Estimated by a model fitted to DFT

* rhombohedral titanium(III) oxide (0001)/tetragonal barium triselenide (100): estimated r2SCAN+rVV10 (remark: this method failed a lab check: work of separation) work of separation (WoS) 2.2 J/m2
* Pnnm CuSe2(010) on Immm Rb2PtS2(001): estimated r2SCAN+rVV10 (remark: this method failed a lab check: work of separation) work of separation (WoS) 0.4 J/m2
* tetragonal molybdenum disilicide (001)/cubic nickel monoaluminide (110): estimated r2SCAN+rVV10 work of separation (WoS) 2.9 J/m2
* cubic LaRu2(111)/cubic cadmium telluride (111)B: estimated r2SCAN+rVV10 (remark: this method failed a lab check: work of separation) work of separation (WoS) 2 J/m2
* B1 thorium monoselenide (100)/fcc copper(110): estimated r2SCAN+rVV10 work of separation (WoS) 1.9 J/m2
* cubic sodium fluoride (100)/cubic rubidium hydride (100): estimated r2SCAN+rVV10 work of separation (WoS) 0.2 J/m2
* trigonal germanium dioxide (10-10)/tetragonal zinc fluoride (101): estimated r2SCAN+rVV10 work of separation (WoS) 2.2 J/m2
* P4/mmm FePd(001) on I4/mmm WSi2(001): estimated r2SCAN+rVV10 work of separation (WoS) 4.3 J/m2
* Co2Si-type dinickel germanide (100)/cubic cobalt disilicide (110): estimated r2SCAN+rVV10 work of separation (WoS) 3 J/m2
* Pm-3m ZrRu(111) on I4/mmm Gd2BiO2(001): estimated r2SCAN+rVV10 work of separation (WoS) 3.3 J/m2
* Fm-3m Pt(100) on I4/mcm Nb5Si3(100): estimated r2SCAN+rVV10 work of separation (WoS) 5.7 J/m2
* tetragonal SrNb4O6(001)/cubic calcium telluride (100): estimated r2SCAN+rVV10 (remark: this method failed a lab check: work of separation) work of separation (WoS) 0.7 J/m2
* Pm-3m TiIr3(111) on R-3m HgIn(10-14): estimated r2SCAN+rVV10 work of separation (WoS) 2.6 J/m2
* titanium disilicide (010) [Fddd]/tetragonal molybdenum dioxide (100): estimated r2SCAN+rVV10 work of separation (WoS) 2.6 J/m2
* hexagonal nickel antimonide (10-11)/cubic cadmium selenide (100): estimated r2SCAN+rVV10 (remark: this method failed a lab check: work of separation) work of separation (WoS) 1.2 J/m2
* Fm-3m ScSb(100) on P63/mmc NbSe2(0001): estimated r2SCAN+rVV10 work of separation (WoS) 0.6 J/m2
* tetragonal CoPt(001)/orthorhombic perovskite sodium magnesium fluoride (010): estimated r2SCAN+rVV10 (remark: this method failed a lab check: work of separation) work of separation (WoS) 0.8 J/m2
* P63/mmc Nb2AlC(0001) on Fm-3m Co2MnSi(111): estimated r2SCAN+rVV10 work of separation (WoS) 5.1 J/m2
* tetragonal yttrium tetraboride (001)/cubic Sr3SnO(100): estimated r2SCAN+rVV10 work of separation (WoS) 3.9 J/m2
* orthorhombic perovskite potassium niobate (010)/antifluorite sodium oxide (110): estimated r2SCAN+rVV10 work of separation (WoS) 1.6 J/m2
* tetragonal germanium dioxide (100)/spinel zinc rhodium oxide (100): estimated r2SCAN+rVV10 work of separation (WoS) 1.3 J/m2
* Fm-3m NdSe(100) on Pn-3m Cu2O(111): estimated r2SCAN+rVV10 (remark: this method failed a lab check: work of separation) work of separation (WoS) 2 J/m2
* hexagonal boron nitride (0001)/trigonal calcium iodide (0001): estimated r2SCAN+rVV10 work of separation (WoS) 0.2 J/m2
* 413 MAX phase AlTi4N3(0001)/orthorhombic IrGe(011): estimated r2SCAN+rVV10 work of separation (WoS) 4.4 J/m2